These calculated values have been blurred a little, so none is exact

Crystal	Symmetry	Case	Theory	Remark	Result
BeO	P63mc	Co migration by the interstitial mechanism, wurtzite, charge 0, unpaired electrons: 1	approximate DFT (r2SCAN)	-	migration barrier (within the (0 0 1) plane) 0.35 eV
Ge	Fd-3m	Au migration by the interstitial mechanism, diamond-cubic, charge +1	approximate DFT (r2SCAN)	-	migration barrier (in all three dimensions) 0 eV
hexagonal La2O3	-	vacancy-assisted diffusion of substitutional Mg on La sites, charge state -4	approximate DFT (r2SCAN)	The guest and the vacancy have formal charges of one sign, so they may repel, and be kept together only by the definition	migration barrier (within the (0 0 1) plane) 1.62 eV